Estimates, from a fitted model

For each compound: ML-estimated fundamental gap [eV]; ML-estimated hardness [GPa]; ML-estimated mean atomic volume [Å³/atom]; ML-estimated energy of formation [eV/atom]; ML-estimated volume modulus [gigapascals]
SrLi₂SiTe₄: 1.72 1.75 29.2 -0.99 28
Bi₂Se₂O: 0.64 1.25 23.9 -0.65 62
Na₆SmRu₃Br₂₁: 1.68 0.83 30.6 -1.15 14
BaTa₂Bi₂S₉: 1.31 1.82 24.0 -0.99 41
Sr₂InGdSe₅: 2.26 2.25 27.8 -1.79 45
Pb₃AsSe₄Br: 1.28 0.69 28.1 -0.43 32
Ca2LuNbO6: 3.96 8.5 12.78 -3.42 150
Cs₂Mn₃ZnTe₅: 1.91 1.29 34.4 -0.80 19
BaHf₀.₉Ti₀.₁O₃: 4.31 10.5 14.35 -3.69 160
MnMg(CN₂)₂: 3.58 5.1 11.57 -0.45 90
BaScGe₄N₇: 3.48 13.1 12.97 -0.70 150
CdCl0.1I1.9: 3.53 0.479 35.5 -0.73 18
BeSnP₂: 1.63 8.1 19.68 -0.28 80
KSbSe₂O₇: 4.32 2.17 15.49 -1.37 29
Rb₂Tm₂Si₃S₂O₁₆: 7.29 5.1 14.11 -2.80 61
BaZnGeSe3.96S0.04: 2.53 2.26 28.5 -1.12 32
SmMg₃P₃: 1.24 4.69 21.9 -1.06 62
SbPRh: 0.84 9.5 18.09 -0.54 150
Ag3As4Li9: 1.03 2.35 16.15 -0.59 46
Ba₃Cu₂(BrO₂)₂: 1.75 2.93 20.4 -2.16 56
Ag₂TiF₂(SO₃)₂: 2.86 2.57 13.77 -1.69 37
Ba₁.₇₂₄H₂.₄₄₇Br₀.₅Cl₀.₅: 3.25 1.85 21.7 -1.28 30
P2₁/c Cs₃Nb₂TlS₁₁: 1.94 1.25 29.2 -0.95 18
Na₀.₈K₀.₂Br: 6.84 0.146 28.8 -1.90 19